{"formula": "(001) Fe8Si surface", "sg": "I4/mmm, no. 139", "xc": "ML-r2SCAN+rVV10", "vacuum work function [eV]": 4.2}
{"formula": "SrCaO2", "sg": "I41/amd, no. 141", "case": "Li on the Ca site (LiCa)", "xc": "ML-r2SCAN with HSE06 band edges", "remark": "further charges may be stable", "(0/1-) charge transition level above the VBM [eV]": 0.9}
{"formula": "LiV3Co4Sb4", "sg": "I-42m, no. 121", "xc": "ML-DFT-r2SCAN", "average linear thermal expansion coefficient at room temperature [10⁻⁶/K]": 8}
{"formula": "Al3O3N", "sg": "P63/m, no. 176", "xc": "ML-r2SCAN, quasi-harmonic to first order", "mean linear thermal expansion coefficient at room temperature from r2SCAN [10⁻⁶/K]": 1}
{"formula": "Ga2Si on c-BN(110)", "xc": "ML-r2SCAN with HSE06 band edges", "remark": "this method failed a lab check", "n-SBH [eV]": 2.5}
{"formula": "LaNi2(110) [Fd-3m]/Sc2Si2O7(110) [C2/m] interface", "xc": "ML-r2SCAN+rVV10 with HSE06 band edges", "remark": "this method failed a lab check", "n-SBH [eV]": 1.4}
{"formula": "(151) VGe8 surface", "sg": "C2/m, no. 12", "xc": "ML-DFT-r2SCAN", "vacuum work function [eV]": 4.6}
{"formula": "Cs2KInBi2", "sg": "Ibam", "xc": "ML-DFT-HSE06", "high-frequency dielectric constant": 8}
{"formula": "NaBa8Al12SbO24", "sg": "Pm-3m, no. 221", "xc": "ML-DFT-r2SCAN", "shear elastic modulus [GPa]": 53}
{"formula": "RaLu2Se4", "sg": "Pnma, no. 62", "case": "Ra antisite on the Se site (RaSe)", "xc": "ML-DD-RSH-CAM", "remark": "further charges may be stable", "(0/1-) charge transition level above the VBM [eV]": 2.7}
{"formula": "CsMn(SON)3", "sg": "P21/c", "case": "neutral S vacancy, S-rich", "xc": "ML-DFT-r2SCAN", "ΔEf [eV]": 0.7}
{"formula": "Cd(0001) [P63/mmc]/Ca2SnO4(010) [Pbam] interface", "xc": "ML-r2SCAN+rVV10 with HSE06 band edges", "remark": "this method failed a lab check", "n-SBH [eV]": 1.1}
{"formula": "Al(001) in contact with SrSnO3(001) (orthorhombic perovskite type)", "xc": "ML-r2SCAN+rVV10 with HSE06 band edges", "n-SBH [eV]": -0.2}
{"formula": "W15Se19", "sg": "R-3c", "case": "(10-14) surface", "xc": "an ML model of the study of adsorption in HSE06+D4 (starting from r2SCAN's structures)", "HSE06-D4 adsorption energy of CO [eV]": -1.4}
{"formula": "MgTi2Ir2CuAl2", "sg": "P-4m2, no. 115", "xc": "ML-DFT-r2SCAN", "K0 [GPa]": 176}
{"formula": "Ba4In2Te2S5", "sg": "P4/mbm, no. 127", "xc": "ML-r2SCAN+rVV10", "estimated electronic band gap [eV]": 2.5}
{"formula": "V3RuRh4", "sg": "Amm2, no. 38", "xc": "ML-DFT-r2SCAN", "Drude plasma energy ħΩ_p [eV]": 3.6}
{"formula": "BaNi3Ti4O12", "sg": "Im-3, no. 204", "case": "300 K", "xc": "ML-DFT-r2SCAN", "lattice contribution to thermal conductivity in the isotopically pure limit [W m⁻¹ K⁻¹]": 5}
{"formula": "melt-quenched amorphous La58Nb21Si11Ta10", "xc": "ML-DFT-r2SCAN", "remark": "a learned potential made the glass", "mass density ρm [g/cc]": 7.1}
{"formula": "Al0.75In0.25Sb–InAs heterointerface (substrate: InAs(110))", "xc": "ML-HSE06 with spin–orbit coupling", "remark": "this method failed a lab check", "CBM of the second layer relative to the first layer [eV]": -1.3}
{"formula": "Si2N2O(110) [Cmc21]/Sr3P2O8(01-12) [R-3m], lattice match 2", "xc": "ML-r2SCAN+rVV10", "remark": "this method failed a lab check", "interface separation energy [J/m²]": 1.7}
{"formula": "Y0.5La0.5GaO3–NaNbO3 heterointerface (substrate: LSAT(001))", "xc": "an ML model of a dielectric-dependent hybrid with spin–orbit coupling", "remark": "this method failed a lab check", "CBM of the second layer relative to the first layer [eV]": -2.6}
{"formula": "Cd2Ga2S5", "sg": "C2, no. 5", "case": "Br on the S site (BrS)", "xc": "an ML model of the study of a defect (r2SCAN, against HSE06's band edges)", "remark": "further charges may be stable", "formation energy of the defect with the Fermi level at mid-gap, under growth conditions that favour it [eV]": 0.2}
{"formula": "Au3Sn5Sb", "sg": "P2/m, no. 10", "xc": "ML-DFT-r2SCAN", "K0 [GPa]": 70}
{"formula": "CdCN2(01-12) [R-3m] on top of InGaP2(100) [P-4m2] [zincblende (110)], lattice match 2", "xc": "ML-r2SCAN+rVV10 with HSE06 band edges", "VBM of the film relative to the substrate [eV]": -0.9}
{"formula": "Ti5Si3/ZnTe(001)", "xc": "ML-DFT-r2SCAN", "interfacial energy γ [J/m²]": 0.8}
{"formula": "CuFeF6", "sg": "P-1, no. 2", "xc": "ML-r2SCAN+U and HSE06", "static dielectric constant": 8}
{"formula": "Na2Pb(InO3)2", "sg": "R-3, no. 148", "xc": "ML-DFT-r2SCAN", "effective mass (holes) [m0]": 5}
{"formula": "(11-22) Pb2MgBr6 surface", "sg": "P-3, no. 147", "xc": "ML-r2SCAN+rVV10", "specific surface energy [J/m²]": 0.2}
{"formula": "(001) Ba5InAl2 surface", "sg": "I4/mcm, no. 140", "xc": "ML-RPBE", "oxygen adsorption energy calculated with the RPBE functional [eV]": -2.2}
{"formula": "C5H9NS2", "sg": "P1, no. 1", "case": "S–C antisite pair, charge: 0", "xc": "ML-DFT-r2SCAN", "antisite pair formation energy (nearby sites) [eV]": 1.4}
{"formula": "zirconyl carbonate (ZrO(CO3))", "sg": "Aem2, no. 39", "xc": "ML-r2SCAN+D4", "enthalpy of formation [eV/atom]": -2.5}